amorphous As47Ga7Si11Te35 by ML-r²SCAN+D3 (remark: a learned potential made the glass) => formation energy E_f 0.02 eV atom⁻¹
monoclinic As2PtS6 [C2/m] by ML-r²SCAN+rVV10 => hole effective mass mh* 1.00 mₑ